Surrogate-model predictions

## theta-alumina, gallium–potassium complex (Ga_{Al}–K_{Al})
surrogate DFT-HSE06 results
remark: shallow levels aren't counted
(+2/+1) charge transition level above the VBM: 0.27 eV